These calculated values have been blurred a little, so none is exact.

Our approximate HSE06 with spin–orbit coupling estimate of the hole barrier from the first layer into the second for the ZnSe0.6875S0.3125/Mg0.4375Hg0.5625S heterojunction, (001) orientation, at the in-plane lattice constant of GaAs is 0.3 eV.
When MgS0.875Se0.125/Hg0.4375Zn0.5625S on GaAs(001) is treated with approximate HSE06 with spin–orbit coupling, the hole barrier from the first layer into the second is -1.04 eV.
Note on the In0.375Al0.625As0.125P0.875/aluminum arsenide heterojunction, (001) orientation, at the in-plane lattice constant of Al0.125Ga0.875As: hole barrier from the first layer into the second with approximate HSE06 with spin–orbit coupling is about -0.25 eV.
The approximate HSE06 with spin–orbit coupling number for the hole barrier from the first layer into the second of the Ge0.28125Si0.71875/germanium heterojunction, (001) orientation, at the in-plane lattice constant of Ge is about -0.6 eV.
The value we adopt for the approximate dielectric-dependent hybrid with spin–orbit coupling hole barrier from the first layer into the second of LaScO3/Ba0.5Sr0.5TiO3 on LaGa0.5Sc0.5O3(001) is -0.6 eV.
Our approximate HSE06 with spin–orbit coupling estimate of the hole barrier from the first layer into the second for the AlSb0.125P0.875/MgTe0.125S0.875 heterojunction, (110) orientation, at the in-plane lattice constant of GaAs is about 1.5 eV.
The approximate HSE06 with spin–orbit coupling value of the hole barrier from the first layer into the second for the Hg0.6875Zn0.25Cd0.0625Se/Cd0.6875Zn0.3125Se heterojunction, (110) orientation, at the in-plane lattice constant of ZnTe is 0.25 eV.
The value we adopt for the approximate HSE06 with spin–orbit coupling hole barrier from the first layer into the second of the Hg0.25Mg0.75S0.4375Se0.5625/ZnS0.25Se0.4375Te0.3125 heterojunction, (110) orientation, at the in-plane lattice constant of InP is -1.14 eV.
Next is the gallium arsenide/Ga0.1875In0.8125P heterojunction, (001) orientation, at the in-plane lattice constant of GaAs0.75Sb0.25, where approximate HSE06 with spin–orbit coupling puts the hole barrier from the first layer into the second at 0.6 eV.
The approximate HSE06 with spin–orbit coupling result for the hole barrier from the first layer into the second of the Hg0.375Mg0.625Se0.0625Te0.9375/cadmium telluride heterojunction, (001) orientation, at the in-plane lattice constant of CdTe is about -0.07 eV.
